Estimates for ideal, clean interfaces

{"formula": "Ti2C(100) [Fd-3m] deposited on Ta5N6(0001) [P63/mcm]", "xc": "ML-estimated r2SCAN+rVV10", "W_sep [J/m^2]": 2.28}
{"formula": "RbTbSe2(10-14) [R-3m] deposited on Ca2PI(10-14) [R-3m]", "xc": "ML-estimated r2SCAN+rVV10", "W_sep [J/m^2]": 0.92}
{"formula": "Au(001) in contact with β-gallia-type Al2O3(100)", "xc": "ML-estimated r2SCAN+rVV10", "remark": "this method failed a lab check: a work of adhesion's change between two substrates", "W_sep [J/m^2]": 0.54}
{"formula": "LaTe(100) [Fm-3m] deposited on PrOCl(001) [P4/nmm]", "xc": "ML-estimated r2SCAN+rVV10", "remark": "this method failed a lab check: work of separation", "W_sep [J/m^2]": 0.37}
{"formula": "Pm-3n Cr3Si(100) on Fm-3m K2S(111)", "xc": "ML-estimated r2SCAN+rVV10", "remark": "this method failed a lab check: work of separation", "W_sep [J/m^2]": 0.88}
{"formula": "Al(001) in contact with PbF2(111)", "xc": "ML-estimated r2SCAN+rVV10", "remark": "this method failed a lab check: a work of adhesion's change between two substrates", "W_sep [J/m^2]": 0.95}
{"formula": "CdSiAs2(110) [I-42d] deposited on BaCu2Se2(100) [Pnma]", "xc": "ML-estimated r2SCAN+rVV10", "W_sep [J/m^2]": 1.08}
{"formula": "V6Si5(110) [Ibam] deposited on HfGeO4(103) [I41/a]", "xc": "ML-estimated r2SCAN+rVV10", "remark": "this method failed a lab check: work of separation", "W_sep [J/m^2]": 2.41}